Properties predicted by machine learning.

Formula  Space group  Theory  Result
SrGa2P2O7  R32  ML-DFT (r2SCAN)  specific heat at constant volume at 298 K 0.530 J/(g K)
MnAu  P4/mmm, no. 123  ML-DFT (r2SCAN)  CIELAB lightness 74.6
Cu3Ni3Ge4Sb10  P-3  ML-r2SCAN+rVV10  largest principal value of ω<sub>p</sub> 3.46 eV
RbPuO(VO<sub>4</sub>)  C2/c, no. 15  ML-DFT (r2SCAN)  valence-band separation E<sub>v1</sub> − E<sub>v2</sub> within the VBM spin channel 0.103 eV
SrMg2Ge2  I4/mmm  ML-r2SCAN+rVV10  V/N 23.0 Å^3/atom
Y4Te3Se3  R3m  ML-r2SCAN+rVV10  band-gap shift per unit pressure -86 meV/GPa
Fe<sub>2</sub>AgIn  Fm-3m, no. 225  ML-DFT (r2SCAN)  cohesion energy calculated with SO coupling 3.38 eV/atom
Hf<sub>4</sub>ScCu<sub>2</sub>Pt<sub>13</sub>  P-31m, no. 162  ML-DFT (r2SCAN)  magnitude of the spin polarisation of the Fermi-level density of states 5.0 %